Estimates for ideal, clean interfaces

We ran estimated r2SCAN+rVV10 on tetragonal Zr₃Te(110)/rhombohedral Ba₃V₂O₈(011̄2) (remark: this method failed a lab check: work of separation) and found that its W_sep is 1.6 J m⁻².
When hexagonal Co(101̄0)/hexagonal BaAgSb(0001) is calculated with estimated r2SCAN+rVV10 (remark: this method failed a lab check: work of separation), the W_sep is 0.8 J m⁻².
When Fm-3m Pt(111) on Pm-3m MgAg(111) is calculated with estimated r2SCAN+rVV10, the W_sep is 3.2 J m⁻².
When tetragonal CuAl₂(101)/orthorhombic Pd₂B(110) is calculated with estimated r2SCAN+rVV10, the W_sep is 2.8 J m⁻².
We ran estimated r2SCAN+rVV10 on hexagonal MoC(112̄0)/cubic ZrIr₃(111) and found that its W_sep is 5.3 J m⁻².
When Pm-3m TbHg(111) on Pm-3m HfRu(110) is calculated with estimated r2SCAN+rVV10, the W_sep is 3 J m⁻².
When Zn(0001) on fluorite-structured BaF₂(111) is calculated with estimated r2SCAN+rVV10 (remark: this method failed a lab check: a work of adhesion's change between two substrates), the W_sep is 0.4 J m⁻².
When Fm-3m SrSe(100) on R-3m KLaS2(10-14) is calculated with estimated r2SCAN+rVV10, the W_sep is 0.9 J m⁻².
When R-3c MgCO3(10-14) on Pnma GeSe(100) is calculated with estimated r2SCAN+rVV10, the W_sep is 0.3 J m⁻².
When tetragonal Pt₂Si(100)/hexagonal MgMoN₂(101̄2) is calculated with estimated r2SCAN+rVV10 (remark: this method failed a lab check: work of separation), the W_sep is 2.1 J m⁻².
When hexagonal Cr₂AlC(0001)/cubic Ti₃InN(100) is calculated with estimated r2SCAN+rVV10, the W_sep is 4.4 J m⁻².
When cubic LaB₆(111)/cubic CoSi₂(111) is calculated with estimated r2SCAN+rVV10, the W_sep is 2.1 J m⁻².
We ran estimated r2SCAN+rVV10 on P-3m1 SiTe2(0001) on P63mc ZnO(0001)A (remark: this method failed a lab check: work of separation) and found that its W_sep is 0.8 J m⁻².
When hexagonal Sr(0001)/tetragonal Ba₃SiO₅(001) is calculated with estimated r2SCAN+rVV10 (remark: this method failed a lab check: work of separation), the W_sep is 0.8 J m⁻².
We ran estimated r2SCAN+rVV10 on monoclinic SrGa₄O₇(100)/rhombohedral LiRhO₂(101̄4) and found that its W_sep is 2.1 J m⁻².
When cubic PdCu₃(100)/tetragonal LaOCl(001) is calculated with estimated r2SCAN+rVV10 (remark: this method failed a lab check: work of separation), the W_sep is 0.5 J m⁻².